The numbers that follow are not calculations or measurements: all are machine-learned estimates of what the specified method would give. Some random noise has been added.

In the case of the Sr(001)/Ti-ended aluminium diboride-type TiB2(0001) interface with 9.9e14 atoms/cm² of H (remark: this method has passed no lab check, and failed one on pairs that react), the film-substrate work of separation (including relaxation, with the impurity remaining on the surface where it is more stable) from estimated r2SCAN+rVV10 is 1.4 J/m2.
When a defect pair in Ge with an extra Mn atom between lattice sites next to the Fe_Ge substitutional defect is treated with estimated HSE06, the pair binding strength (energy by which the neutral pair lies below its separate neutral constituents) is 2.1 eV.
With the estimated r2SCAN functional, the relaxed film-substrate work of separation for IrO2(110) (rutile structure) covered first with 2.5 atoms/nm² of B and then with Ir(001) (remark: not checked against measurements) works out to about 1.99 J/m².
Method: estimated r2SCAN; property: relaxed work of adhesion; structure: the Os(0001)/HfO2(101) (tetragonal zirconia structure) interface after the addition of F at an areal density of 13.4 nm^-2 (remark: not checked against measurements); value: 1.2 J/m2.
For a system consisting of the Ta interstitial where YCu2 meets Si(111) (remark: an idealized interface), the estimated r2SCAN segregation energy (best interface site versus semiconductor bulk, negative values favour pile-up) is -1.9 eV.
The entry for one Pd atom in an interstitial position immediately neighbouring a single Co interstitial in litharge-type SnO records the estimated HSE06 pairing energy (isolated neutral defects minus neutral pair, positive if bound) as 1.1 eV.
Checked the estimated HSE06 incremental binding energy (separate cluster and interstitial minus the combined complex, all neutral) for the defect in silicon made by adding an interstitial Fe atom to a vacancy whose nearest neighbours include four Ga and got about 1.9 eV.
In the case of the Y-on-Ge substitution in the first coordination shell of one Au atom in an interstitial position in SiGe (remark: all defects neutral), the pair binding energy from estimated HSE06 is 2.4 eV.
The value we adopt for the estimated r2SCAN minimum segregation energy (interface minus semiconductor interior, at the most favourable site) of the As_Si substitutional defect at the junction of Cu and SiGe(110) (remark: an idealized interface) is -0.89 eV.
If you need the pair binding energy (energy of the isolated neutral defects minus that of the neutral pair) for Zn at an interstitial site and Re on the Si sublattice side by side in HfSiO4 (I41/amd), estimated HSE06 gives 4.3 eV.
Evaluating the separation energy per unit area (after relaxation, impurity kept on the side that minimizes the energy) for Ni(111) bonded to SnO2(100) (rutile structure) with 5.8 atoms/nm² of O in between (remark: not checked against measurements) with estimated r2SCAN gives about 0.65 J/m2.
For a complex of interstitial Ag and W on the Ge sublattice at nearest-neighbour separation in SiGe (F-43m), the estimated HSE06 binding energy (energy released when two neutral defects form a neutral pair) is about 1.98 eV.
Our estimated HSE06 estimate of the defect-defect binding energy for Sb substituting for O and Se on the O sublattice in adjacent positions in the hexagonal La2O3 lattice (remark: all defects neutral) is -0.9 eV.
The estimated HSE06 data give the binding energy (energy released when two neutral defects form a neutral pair) for the Sc_i defect next to Zn at a site normally held by Si in SiGe as about 2.5 eV.
Modelling the Pt3Sn(111)-on-InTaO4(010) (wolframite structure) interface carrying N impurities at 1.0e15 cm⁻² (remark: not checked against measurements) with estimated r2SCAN, one finds that the relaxed work of separation (cost per unit area of detaching the film, with the impurity on the more favourable face) is 0.2 J/m².
According to estimated HSE06, the neutral-state binding energy for a complex of Br occupying one P site and an interstitial Sc atom at nearest-neighbour separation in zinc-blende GaP equals 0.3 eV.
